Neural-network predictions for possibly hypothetical materials.

When Sc incorporated on the Si sublattice in GeSiS3 (P21/c, no. 14) (in the growth that favours it most) is calculated with ML-r2SCAN+rVV10 with HSE06 band edges (remark: further charges may be stable), the formation energy ΔEf with the Fermi level at the center of the bandgap is 0.96 eV. When Au incorporated on the Ge sublattice in BaGeO3 (Cmcm, no. 63) is calculated with an ML model of the study of a defect (r2SCAN, against HSE06's band edges) (remark: further charges may be stable), the defect formation energy at mid-gap under the most favorable growth conditions is 2.74 eV. We ran ML-r2SCAN with HSE06 band edges on W incorporated on the P sublattice in MgP2 (P43212, no. 96) (in the growth that favours it most) (remark: further charges may be stable) and found that its formation energy ΔEf with the Fermi level at the center of the bandgap is 5.09 eV. When Mg incorporated on the Zr sublattice in polar orthorhombic ZrO2 is calculated with an ML model of the study of a defect (r2SCAN, against HSE06's band edges, with one trapped carrier's self-interaction removed) (remark: further charges may be stable), the defect formation energy at mid-gap under the most favorable growth conditions is 0.15 eV. We ran an ML model of the study of a defect (r2SCAN, against HSE06's band edges) on interstitial Li in pyrochlore Ta2Cd2O7 (remark: further charges may be stable) and found that its defect formation energy at mid-gap under the most favorable growth conditions is -0.38 eV. We ran ML-r2SCAN with HSE06 band edges on Co incorporated on the In sublattice in TiIn2S5 (Fdd2, no. 43) (in the growth that favours it most) (remark: further charges may be stable) and found that its formation energy ΔEf with the Fermi level at the center of the bandgap is 0.93 eV. When Sc incorporated on the Sb sublattice in Sb2PdO5 (P21/c, no. 14) is calculated with an ML model of the study of a defect (r2SCAN+rVV10, against HSE06's band edges) (remark: further charges may be stable), the defect formation energy at mid-gap under the most favorable growth conditions is 1.39 eV. We ran ML-r2SCAN with HSE06 band edges on Zr incorporated on the Ho sublattice in HoYO3 (Pnma, no. 62) (in the growth that favours it most) (remark: further charges may be stable) and found that its formation energy ΔEf with the Fermi level at the center of the bandgap is -0.89 eV. We ran ML-r2SCAN with HSE06 band edges on interstitial H in PtSm2BaO5 (P4/mbm, no. 127) (in the growth that favours it most) (remark: further charges may be stable) and found that its formation energy ΔEf with the Fermi level at the center of the bandgap is 1.57 eV. When Cr incorporated on the Ge sublattice in Ba5Ge2N6 (C2/c, no. 15) is calculated with an ML model of the study of a defect (r2SCAN, against HSE06's band edges, with one trapped carrier's self-interaction removed) (remark: further charges may be stable), the defect formation energy at mid-gap under the most favorable growth conditions is 0.11 eV. We ran ML-r2SCAN with HSE06 band edges on O vacancy in Li2TeO3 (C2/c) (in the growth that favours it most) (remark: further charges may be stable) and found that its formation energy ΔEf with the Fermi level at the center of the bandgap is 1.58 eV. When interstitial H in Ga2SiSe (I-42d, no. 122) (in the growth that favours it most) is calculated with ML-r2SCAN with HSE06 band edges (remark: further charges may be stable), the formation energy ΔEf with the Fermi level at the center of the bandgap is 1.65 eV. We ran an ML model of the study of a defect (r2SCAN, against HSE06's band edges) on interstitial Si in HfO2 (P21/c, no. 14) (remark: further charges may be stable) and found that its defect formation energy at mid-gap under the most favorable growth conditions is 1.68 eV. We ran ML-r2SCAN with HSE06 band edges on a S vacancy in AlCdPS (R3m, no. 160) (in the growth that favours it most) (remark: further charges may be stable) and found that its formation energy ΔEf with the Fermi level at the center of the bandgap is 1.32 eV. When N on O's site in Ba3SrGe24O52 (P-1) is calculated with an ML model of the study of a defect (r2SCAN, against HSE06's band edges) (remark: further charges may be stable), the defect formation energy at mid-gap under the most favorable growth conditions is 2.77 eV. We ran ML-r2SCAN+rVV10 with HSE06 band edges on Li incorporated on the Hg sublattice in HgMg2Te3 (Cc, no. 9) (in the growth that favours it most) (remark: further charges may be stable) and found that its formation energy ΔEf with the Fermi level at the center of the bandgap is 0.24 eV.